Surrogate-model predictions

Formula & Case & Theory & Remark & -1/-2 thermodynamic level below the CBM [eV] \\
\hline
diamond & Sr atom occupying a C site beside Mg on the C site & ML-HSE06 & shallow levels aren't counted & 1.22 \\